Estimated by a model fitted to DFT

Q: What does surrogate HSE06 hybrid DFT give for the H_i-K_i complex in α-quartz germanium dioxide [No. 152] (remark: shallow levels aren't counted)?
A: The E_CBM - E(0/2+) is 1.83 eV.

Q: What does ML-estimated HSE06 hybrid DFT give for the Co_Si-Si_i complex in diamond cubic silicon (remark: shallow levels aren't counted)?
A: The E(−/+) - E_VBM is 0.9 eV.

Task: estimate the estimated HSE06 hybrid DFT result for the Ta_C-C_i complex in 4H-silicon carbide.
Answer: pair binding energy (positive if bound) for neutral pair from neutral constituents 2.09 eV

Q: What does ML-predicted HSE06 hybrid DFT give for the Mn_Zr-Ta_Hf complex in HfZrO4 (HZO) [No. 7] (modeled as an ordered alloy) (remark: shallow levels aren't counted)?
A: The E(+/2+) - E_VBM is 0.93 eV.